Rough figures, taken from calculations and perturbed at random

Crystal, Symmetry, System, Theory, Remark, Result
diamond cubic Si, -, complex formed by substitutional antimony and the nickel interstitial, approximate HSE06, -, complex binding energy (positive means attraction) for neutral pair from neutral constituents -0.22 eV
ZrHfO4, Pc, "complex formed by a tungsten atom occupying a hafnium lattice site and a vacant zirconium site, long-range-ordered alloy", approximate HSE06, some electrons of W_Hf–v_Zr(-8) may be the host's own; W_Hf–v_Zr(-8) may not be converged; the host may rearrange around W_Hf–v_Zr(-8); some electrons of W_Hf(-6) may be the host's own; W_Hf(-6) may not be converged; the host may rearrange around W_Hf(-6); v_Zr can rearrange into a lower defect; a level of W_Hf–v_Zr may be missing, complex binding energy (positive means attraction) for Fermi energy at the conduction band edge -1.7 eV
cubic Y2O3, Ia-3, Al on Y's site next to Ge on Y's site, approximate HSE06, -, complex binding energy (positive means attraction) for Al_Y^0 + Ge_Y^- ⇌ (Al_Y–Ge_Y)^- 0.2 eV
InGaZnO4, P2/m, "W on In's site next to a vacancy of In, an ordered alloy", approximate HSE06, the host may rearrange around v_In(0), complex binding energy (positive means attraction) for neutral pair from neutral constituents 6.83 eV
low quartz (SiO2), -, complex formed by a carbon atom occupying an oxygen lattice site and a zirconium atom occupying a silicon lattice site, approximate HSE06, the host may rearrange around C_O–Zr_Si(+1), complex binding energy (positive means attraction) for C_O^+ + Zr_Si^0 ⇌ (C_O–Zr_Si)^+ 0.57 eV
2H-WSe2, -, complex formed by a phosphorus atom occupying a selenium lattice site and a vacant tungsten site, approximate HSE06, P_Se–v_W can rearrange into a lower defect, complex binding energy (positive means attraction) for P_Se^- + Va_W^0 ⇌ (P_Se–Va_W)^- 0.83 eV
zinc-blende GaP, F-43m, complex formed by a zinc atom occupying a gallium lattice site and a vacant phosphorus site, approximate HSE06, v_P can rearrange into a lower defect, complex binding energy (positive means attraction) for Zn_Ga^- + Va_P^3+ ⇌ (Zn_Ga–Va_P)^2+ 1.37 eV
beta-Ga2O3, C2/m, complex formed by an iron atom occupying a gallium lattice site and a magnesium atom occupying a gallium lattice site, approximate HSE06, -, complex binding energy (positive means attraction) for Fermi energy at the conduction band edge -0.1 eV
bixbyite In2O3, -, complex formed by a vacant indium site and the fluorine interstitial, approximate HSE06, v_In–F_i(0) can rearrange into a lower defect; the host may rearrange around v_In–F_i(0); v_In–F_i can rearrange into a lower defect; F_i can rearrange into a lower defect, complex binding energy (positive means attraction) for neutral pair from neutral constituents 1.42 eV
HfO2, Pca21, La on Hf's site next to Si on Hf's site, approximate HSE06, -, complex binding energy (positive means attraction) for neutral pair from neutral constituents 1.48 eV
beta-Si3N4, P6_3/m, complex formed by a hafnium atom occupying a silicon lattice site and antisite silicon on the nitrogen sublattice, approximate HSE06, -, complex binding energy (positive means attraction) for neutral pair from neutral constituents 0.6 eV
alpha-Al2O3, R-3c, Ca on Al's site next to Si on Al's site, approximate HSE06, -, complex binding energy (positive means attraction) for neutral pair from neutral constituents 7.67 eV
rhombohedral LaAlO3, R-3c, vacancy of O next to a vacancy of O, approximate HSE06, -, complex binding energy (positive means attraction) for neutral pair from neutral constituents 0.42 eV
cubic CdTe, -, complex formed by a sodium atom occupying a cadmium lattice site and the hydrogen interstitial, approximate HSE06, -, complex binding energy (positive means attraction) for neutral pair from neutral constituents 1.91 eV
zinc-blende GaAs, -, complex formed by a tin atom occupying a gallium lattice site and a vacant arsenic site, approximate HSE06, Sn_Ga–v_As can rearrange into a lower defect; v_As can rearrange into a lower defect, complex binding energy (positive means attraction) for Sn_Ga^+ + Va_As^+ ⇌ (Sn_Ga–Va_As)^2+ 0.7 eV
α-GaN, -, complex formed by a calcium atom occupying a gallium lattice site and a sulfur atom occupying a nitrogen lattice site, approximate HSE06, -, complex binding energy (positive means attraction) for Fermi energy at the conduction band edge 0.28 eV
HfSiO4, I41/amd, La on Hf's site next to Y on Hf's site, approximate HSE06, a lower state of La_Hf–Y_Hf(+1) may be missing, complex binding energy (positive means attraction) for Fermi energy at the valence band edge 0.07 eV
sinoite (Si2N2O), -, complex formed by a carbon atom occupying a nitrogen lattice site and a phosphorus atom occupying a silicon lattice site, approximate HSE06, -, complex binding energy (positive means attraction) for C_N^- + P_Si^+ ⇌ (C_N–P_Si)^0 1.74 eV
wurtzite AlN, P63mc, Ca on Al's site next to Ga on Al's site, approximate HSE06, -, complex binding energy (positive means attraction) for Fermi energy at the valence band edge 0.18 eV
4H-SiC, P6_3mc, complex formed by a nitrogen atom occupying a carbon lattice site and a phosphorus atom occupying a carbon lattice site, approximate HSE06, -, complex binding energy (positive means attraction) for N_C^+ + P_C^+ ⇌ (N_C–P_C)^2+ -0.36 eV
diamond (C), -, complex formed by substitutional beryllium and substitutional germanium, approximate HSE06, -, complex binding energy (positive means attraction) for Be_C^0 + Ge_C^0 ⇌ (Be_C–Ge_C)^0 3.54 eV
A-type La2O3, -, complex formed by a germanium atom occupying a lanthanum lattice site and a germanium atom occupying a lanthanum lattice site, approximate HSE06, -, complex binding energy (positive means attraction) for Ge_La^- + Ge_La^+ ⇌ (Ge_La–Ge_La)^0 1.03 eV
cubic Sc2O3, Ia-3, complex formed by a nitrogen atom occupying an oxygen lattice site and a vacant scandium site, approximate HSE06, -, complex binding energy (positive means attraction) for N_O^0 + Va_Sc^3- ⇌ (N_O–Va_Sc)^3- 0.1 eV
monoclinic ZrO2, P21/c, N on O's site next to Ta on Zr's site, approximate HSE06, -, complex binding energy (positive means attraction) for N_O^4+ + Ta_Zr^+ ⇌ (N_O–Ta_Zr)^5+ -0.67 eV